Estimated by a model fitted to DFT

A complex of the Na_Si substitutional defect and substitutional N on the O site at nearest-neighbour separation in α-quartz SiO2 was studied in ML-predicted HSE06, where its binding energy (positive if they attract) (N_O(+1) + Na_Si(+1) → N_O–Na_Si(+2)) equals 4.36 eV. As occupying one O site in the first coordination shell of a single N atom replacing O in β-Ga2O3 was studied in surrogate HSE06 (remark: shallow levels aren't counted), where its 0/-2 charge-state transition energy above the VBM equals 3.43 eV. Within ML-predicted HSE06, substitutional C on the O sublattice next to Ti on the Mg site in rock-salt MgO is found to have a binding energy (positive if they attract) (between neutral defects) of 3.97 eV. Within surrogate HSE06, the N_i-O_i pair in m-ZrO2 is found to have a binding energy of the pair in charge state +2 of 0.6 eV. Within ML-predicted HSE06, the first-neighbour pair formed by the Cl_O substitutional defect and an empty In lattice site in bixbyite In2O3 [Ia-3] (remark: shallow levels aren't counted) is found to have a charge transition level (0/-2) below the conduction band minimum of 0.81 eV. Within ML-HSE06, Ba substituting for Al paired with a Sn atom occupying an Al site in wurtzite AlN [P63mc] (remark: shallow levels aren't counted) is found to have a thermodynamic charge transition level (0/-2) from the valence band of 4.83 eV. A complex of molybdenum at a gallium site and substitutional selenium on the antimony sublattice in zinc-blende GaSb [F-43m] was studied in ML-estimated HSE06, where its defect-pair binding energy for Mo_Ga(0) + Se_Sb(+1) → Mo_Ga–Se_Sb(+1) equals 0.28 eV. Within ML-estimated HSE06, Ru substituting for C next to an O atom at an interstitial site in 3C-SiC is found to have a binding energy (Fermi level at mid-gap) of 0.72 eV.